Estimates from a network trained on simulations for materials that may not exist (not simulated directly)

ML-r²SCAN run on LaPt2Mg3(20-21) surface (P6/mmm) finished: surface energy γ = 1.02 J/m^2